Estimates, from a fitted model

For each compound: ML-estimated refractive index; ML-estimated bulk modulus [GPa]
Na2CdO6C2 | 1.63 61
Rb3PO4 (rubidium phosphate) | 1.55 36.6
SiFe2O5 | 2.14 162
Sc0.51Al0.49N | 2.46 178
K2Ni2B12O21 | 1.59 66
Ti2N3 | 3.67 262
SrAlBiO4 | 1.99 71
KBe4SbO7 | 1.72 120
Sr2CoF6 | 1.46 71
Mn0.01ZnGa1.99O4 | 1.92 199
TaAgH2O4 | 2.00 79
Rb3EuCl6 | 1.54 16.4
ZnH4NF3 | 1.46 31.3
CuH4NF3 | 1.52 29.0
BaMoS3 (P63/mmc, No. 194) | 3.04 55
Ga2Co3Si3O12 (Ia-3d, No. 230) | 1.88 182
LiAuC2N2 | 1.83 19.4
AsH10SN3F2 | 1.58 13.1
Rb3Tb3Co2Se2S6 | 2.28 37.3
KNiBr3 (Pnma) | 1.86 19.9
BaCa2Ga2N4 (Cm) | 2.42 102
Sr6ZrO8 | 1.87 94
CsBrCl2 | 1.68 9.0
Cs7MnAsC5O15 | 1.60 30.4
K2PbC4N4 | 1.60 14.1
CoGd2O6Y | 2.15 162
Na0.79K0.21F | 1.33 43.2
NaAlH2GeO5 (Imma, No. 74) | 1.61 69
Mg0.035Zr0.035Al0.744La0.186N | 2.31 162
Ca0.9Sr0.1SnB2O6 | 1.75 123
Cr2PdS3O9 | 1.88 42.4
Sm4Si3O12 | 1.86 136